Approximate values from a learned model for real and hypothetical materials

Crystal	Symmetry	Functional	min(E_non-FM) − EFM [meV per magnetic atom]
In2NiGeTe6	P-3c1	ML-r2SCAN+U	-9